Estimates only: a machine-learned model predicted what each named method would give, and no value below is a calculation or measurement. Some random noise has been added.

According to ML-predicted HSE06, the stepwise interstitial binding energy for a single C interstitial bound to a vacancy whose nearest neighbours include one Bi in Si (Fd-3m) (remark: all defects neutral) equals about 4.4 eV.
In the ML-predicted HSE06 description of an interstitial Cl atom bound to a vacancy with three N on neighbouring lattice sites in germanium, the interstitial detachment energy (cost of moving the added interstitial far from the cluster, all species neutral) is 3.83 eV.
ML-predicted HSE06 predicts the binding energy (separated minus paired, all defects neutral) for Li on the Ge sublattice immediately neighbouring one Bi atom in place of a host Ge atom in SiGe (F-43m) to be 2.42 eV.
Based on ML-predicted HSE06, the neutral-pair binding energy (positive when the pair is more stable than its separate neutral parts) for substitutional H on the Si site with an interstitial Zn atom as its nearest neighbour in SiGe (F-43m) is estimated at about 3.6 eV.
Turning to the dopant-decorated vacancy PAl3V in silicon (remark: all defects neutral), the ML-predicted HSE06 cumulative binding energy amounts to about 5.1 eV.
